All results below come from a machine-learned surrogate that estimates what the named method would give; none is a calculation or measurement. Some random noise has been added.

System: the nearest-neighbour pair of the Co interstitial and interstitial Cr in zinc-blende GaSb; functional: estimated HSE06; neutral binding energy (referenced to the two isolated neutral defects, positive if pairing is favoured): 2.26 eV.
For an extra Ni atom between lattice sites at the Sc (hcp)/SiGe(110) interface (remark: an idealized interface), the estimated r2SCAN interfacial segregation energy (energy at the preferred interface site, taking the semiconductor interior as zero) is about -1.6 eV.
Estimated r2SCAN puts the dopant segregation energy (positive if the dopant prefers the semiconductor interior to every interface site) for Co at an interstitial site at the buried interface of ZrSi-covered Ge(110) (remark: an idealized interface) at about -2.3 eV.
In this work, the separation energy per unit area (after relaxation, impurity kept on the side that minimizes the energy) for the Pd(111)/RuO2(100) (rutile structure) interface after the addition of 1.4e15 C atoms per square centimetre (remark: not checked against measurements) at the estimated r2SCAN level is 1.49 J/m2.
System: substitutional S at the interface between amorphous Y0.8Sr0.2O1.4 and Si(001) (remark: an idealized interface; a learned potential made the glass); functional: estimated r2SCAN; segregation energy per atom (most stable interface position minus a position inside the semiconductor): about -0.78 eV.
[estimated r2SCAN] The segregation energy (dopant energy at the best interface site minus that inside the semiconductor) for Be on a host lattice site at an interface site in the Ta (bcc)/SiGe(110) stack (remark: an idealized interface) is about -1.6 eV.
Result for the Mo-on-Ge substitution directly beside In at a site normally held by Ge in germanium, estimated HSE06 level, neutral binding energy (referenced to the two isolated neutral defects, positive if pairing is favoured): about 0.2 eV.
The estimated r2SCAN+rVV10 number for the relaxed work of separation (impurity left on the energetically preferred surface) of Ni(111) deposited over a sheet density of 3.4e14 O atoms per cm² on rock salt-type VN(110) (remark: this method has passed no lab check, and failed one on pairs that react) is 2.5 J/m2.
For the pair binding strength (energy by which the neutral pair lies below its separate neutral constituents) for Ga substituting for Si directly beside N at an interstitial site in Si, the estimated HSE06 value is 1.2 eV.
Turning to interstitial Fe bound to the dopant-decorated vacancy In2V in Ge (Fd-3m), the estimated HSE06 sequential binding energy (energy with which the preformed neutral cluster holds one further neutral interstitial) amounts to 2.2 eV.
Estimated neutral-pair binding energy for a single Mg atom replacing Si adjacent to interstitial Ru in Si2N2O (estimated HSE06): 5.95 eV.
As for Al3Sc(111) on C54-type TiSi2(111) with 4.5 atoms of Mg per square nanometre between them (remark: not checked against measurements), the work of separation with estimated r2SCAN comes out at 1.4 J/m2.
Result for a defect pair in SiGe with one Cu atom in place of a host Si atom next to the F_Ge substitutional defect, estimated HSE06 level, pair dissociation energy (energy needed to split the neutral pair into isolated neutral defects): 2.0 eV.
Based on estimated HSE06, the binding energy (separated minus paired, all defects neutral) for B at an interstitial site directly beside substitutional S in Si is estimated at about 2.8 eV.
The estimated HSE06 value of the neutral binding energy (referenced to the two isolated neutral defects, positive if pairing is favoured) for a complex of interstitial Cl and Sb on the O sublattice at nearest-neighbour separation in LaAlO3 (R-3c) is 1.74 eV.
With the estimated r2SCAN functional, the segregation energy (negative when the best interface site is more stable than a site inside the semiconductor) for the RhSi/Si(110) heterointerface hosting a single Ni interstitial (remark: an idealized interface) works out to -0.69 eV.
The predicted binding energy (cost of moving the two defects far apart, all species neutral) for the Li interstitial next to the H_i defect in In2O3, using estimated HSE06, is about 0.8 eV.
For reference, the estimated r2SCAN work of separation (relaxed, with the impurity staying on whichever surface gives the lower energy) for Cu(111) bonded to Ni2Si(210) (Co2Si structure) with H at a coverage of 3/4 ML in between (remark: not checked against measurements) is about 1.42 J/m².
